Na2NiO2 (space group Immm) / ML-r²SCAN+U shifted to the HSE06 gap / onset of direct absorption at 1 per μm 4.1 eV
Mg4Te3S (space group Pmn21), interstitial H, in the growth that favours it most / ML-r²SCAN+rVV10 with HSE06 band edges (remark: further charges may be stable) / formation energy with Fermi level at valence band top (charge +1) 0.5 eV
CuSiO3 (space group Pmmn) / ML-r²SCAN+U+rVV10 / lead of parallel spins over the best other order -8 meV per magnetic atom
Mg12InGa3N4 (space group P4/nmm), neutral Mg vacancy, Mg-rich regime / ML-r2SCAN / unrelaxed formation energy 1.9 eV